Values estimated by a neural network for known or invented materials:

formula & symmetry & system & functional & remark & result \\
\hline
tetragonal Sr$_2$TiO$_4$(001)/orthorhombic Sr$_2$Ge(001) & - & - & ML-r2SCAN+rVV10 with HSE06 band edges & - & valence-band offset (film minus the substrate) -3.54 eV \\
C12H14N2OS & P4/nmm & - & ML-r2SCAN+rVV10 & - & average electron effective mass 4.3 mₑ \\
Al3Ir on amorphous Al2O3 & - & - & ML-DFT (r2SCAN) & a learned potential made the glass; this method failed a lab check & effective work function 3.65 eV \\
Co$_3$Ru electrode on HfO$_2$, with 4.5 O/nm² at the interface & - & - & ML-DFT (r2SCAN) & a learned potential made the glass; this method failed a lab check & effective work function 4.96 eV \\
VRuPd & P4/nmm & (001) surface & an ML model of the study of adsorption in HSE06 (starting from r2SCAN's structures) & - & hybrid-DFT (HSE06) adsorption energy for *H -0.24 eV \\
Sr2Ag2O3 & I4/mmm & (112) surface, from the bulk band edges & ML-hybrid DFT (HSE06) & - & ionization potential (IP) 4.42 eV \\
In0.8125Ga0.1875P/In0.5Al0.125Ga0.375As on InP(001) & - & - & ML-HSE06+SOC & this method failed a lab check & valence-band offset (first layer minus the second layer) -0.31 eV \\
Si(110) contacted by Au$_3$Cu, with In segregation & - & - & ML-r2SCAN with HSE06 band edges & this method failed a lab check & Schottky barrier to the conduction band 0.69 eV \\
fcc Al & - & dilute solid solution of cobalt & ML-DFT (r2SCAN) & - & solution energy E$_{sol}$ (elemental solute reference) -0.71 eV \\
monoclinic Pt$_3$PdHf$_4$Ba$_4$ & P2/c & - & ML-DFT (r2SCAN) & - & bulk resistivity at room temperature 94 μΩ-cm \\
monoclinic V$_4$GaO$_8$ & C2 & - & ML-hybrid DFT (HSE06) & - & estimated bandgap 1.61 eV \\
hexagonal Cu$_2$Pt$_6$CaNaB$_2$ (10$\bar{1}$0) surface & P6/mmm & - & ML-DFT (r2SCAN) & - & E$_{vac}$ − E$_F$ 4.05 eV \\